Estimated by a model fitted to DFT

ML-r²SCAN predicts that migration of the Ru interstitial in zinc-blende ZnSe [F-43m] (q = 0) has a migration barrier of 0.94 eV.
surrogate HSE06 gives In on Sn's site next to Zr on Sn's site in rutile SnO2 [P42/mnm] a binding energy (neutral defects, energy released on pairing) of 0.36 eV.